Estimated by a model fitted to DFT

Q: What does ML-estimated r²SCAN+rVV10 give for P63/mmc Pt2Si3(0001) on Pbcn Mo2C(101)?
A: The W_sep is 3.6 J m-2.

Q: What does ML-estimated r²SCAN+rVV10 give for TaN(100) [Fm-3m] on top of Nb2AlC(0001) [P6_3/mmc]?
A: The W_sep is 3.9 J m-2.

Q: What does ML-estimated r²SCAN+rVV10 give for P-3m1 PtTe2(0001) on I4/mmm KAgO(110) (remark: this method failed a lab check: work of separation)?
A: The W_sep is 0.4 J m-2.

Q: What does ML-estimated r²SCAN+rVV10 give for FePt(001) [P4/mmm] on top of Si(100) [Fd-3m] (remark: this method failed a lab check: work of separation)?
A: The W_sep is 4.9 J m-2.

Task: estimate the ML-estimated r²SCAN+rVV10 result for P-4m2 InGaSb2(100) [zincblende (110)] on I-42m Cu2HgSiTe4(001).
Answer: W_sep 0.5 J m-2

Task: estimate the ML-estimated r²SCAN+rVV10 result for TiTc(110) [Pm-3m] on top of TiN(100) [Fm-3m].
Answer: W_sep 2.8 J m-2

Task: estimate the ML-estimated r²SCAN+rVV10 result for P-6m2 WN(10-10) on P43212 Cu2S(101) (remark: this method failed a lab check: work of separation).
Answer: W_sep 0.7 J m-2

Task: estimate the ML-estimated r²SCAN+rVV10 result for Ag(110) [Fm-3m] on top of Sr3Sn2O7(100) [Cmcm] (remark: this method failed a lab check: work of separation).
Answer: W_sep 0.7 J m-2

Task: estimate the ML-estimated r²SCAN+rVV10 result for P21/m Nb2Se3(10-1) on Fm-3m CeO2(111) (remark: this method failed a lab check: work of separation).
Answer: W_sep 0.6 J m-2

Q: What does ML-estimated r²SCAN+rVV10 give for 6H SiC(0001)A on R-3m B6As(01-12)?
A: The W_sep is 3.4 J m-2.

Task: estimate the ML-estimated r²SCAN+rVV10 result for the HfC(001)–TiAl(101) interface (remark: this method has passed no lab check, and failed one on pairs that react).
Answer: W_sep 2.5 J m-2

Q: What does ML-estimated r²SCAN+rVV10 give for Nb(111) [Im-3m] on top of ThO2(111) [Fm-3m] (remark: this method failed a lab check: work of separation)?
A: The W_sep is 1.7 J m-2.